Q: What does ML-DD-r2SCANH with spin-orbit coupling give for monoclinic Ag2Sc2Te3S in C2?
A: The predicted bandgap energy is 1.70 eV.

Task: estimate the ML-HSE06 result for monoclinic AgCuFeCrO4 in P2/m.
Answer: predicted bandgap energy 2.06 eV

Q: What does ML-HSE06 give for tetragonal CsKTiI2Cl4 in I4/mmm?
A: The predicted bandgap energy is 2.06 eV.

Task: estimate the ML-DD-r2SCANH with spin-orbit coupling result for cubic VIrCuGa in F-43m.
Answer: predicted bandgap energy 0.37 eV

Q: What does ML-HSE06 give for monoclinic magnesium dimolybdate (MgMo2O7) in C2?
A: The predicted bandgap energy is 4.69 eV.

Task: estimate the ML-HSE06 result for ytterbium digermanate pyrochlore.
Answer: predicted bandgap energy 4.31 eV

Task: estimate the ML-HSE06 result for triclinic Sm3Cu3MoO10 in P-1 (remark: 4f levels left out).
Answer: predicted bandgap energy 1.76 eV

Task: estimate the ML-HSE06 result for rhombohedral Ta12Pd2S7 in R-3m.
Answer: predicted bandgap energy 0.00 eV

Task: estimate the ML-HSE06 result for tetragonal ZnPa2O6 in P42/mnm.
Answer: predicted bandgap energy 4.66 eV

Task: estimate the ML-HSE06 result for orthorhombic Rb2NbVS4 in Fddd.
Answer: predicted bandgap energy 1.23 eV

Q: What does ML-HSE06 give for Bi2SiTe5 in C2/m?
A: The predicted bandgap energy is 0.44 eV.

Task: estimate the ML-HSE06 result for monoclinic La2C2Se in C2/c.
Answer: predicted bandgap energy 0.00 eV